rubidium zinc antimonide Rb4ZnSb2 (R-3m) by ML-r²SCAN+rVV10 -> electron effective mass 0.261 electron masses
cesium strontium niobium oxide CsSr2NbO5 (Immm) by ML-r²SCAN+U -> electron effective mass 1.50 electron masses
Sr2SnGe3(PO4)6 (Cm) by ML-r2SCAN -> electron effective mass 0.77 electron masses
C11H10O5 (P2_1) by ML-r²SCAN+rVV10 -> electron effective mass 7.9 electron masses
Sn2Cu2In2ZrS10 (P-1) by ML-r²SCAN+rVV10 -> electron effective mass 0.44 electron masses
aluminum titanate (Al2TiO5) (Pnnm) by ML-r2SCAN -> electron effective mass 3.6 electron masses
Ge3SSe2 (P2_1/m) by ML-r²SCAN+rVV10 -> electron effective mass 0.28 electron masses
Tl5I2Cl3 (C2/m) by ML-r²SCAN+rVV10 -> electron effective mass 0.41 electron masses
Cd2Ca2P2Se (Pnn2) by ML-r2SCAN -> electron effective mass 0.28 electron masses
InBa8Cs3P2I14 (C2/m) by ML-r²SCAN+rVV10 -> electron effective mass 0.94 electron masses
(B4P5H20)(BF4) (P1) by ML-r2SCAN -> electron effective mass 1.98 electron masses
calcium zinc oxide CaZn2O3 (Immm) by ML-r2SCAN -> electron effective mass 0.30 electron masses
calcium molybdenum oxide Ca3MoO6 (Ia-3) by ML-r²SCAN+U -> electron effective mass 2.64 electron masses
lanthanum magnesium hafnium oxide La2MgHfO6 (P2_1/c) by ML-r2SCAN -> electron effective mass 3.9 electron masses
CoPH6Au2C6N8 (C2/c) by ML-r²SCAN+rVV10 -> electron effective mass 2.07 electron masses
InMnBr2Cl (Cmcm) by ML-r²SCAN+rVV10 -> electron effective mass 0.82 electron masses